Estimated by a model fitted to DFT

A pair made of an In atom occupying a C lattice site and a Cl interstitial defect (In<sub>C</sub>–Cl<sub>i</sub>) in 4H-carborundum [P6<sub>3</sub>mc] was studied in surrogate HSE06 (remark: shallow levels aren't counted), where its transition level above valence band (0/-2) equals 2.9 eV.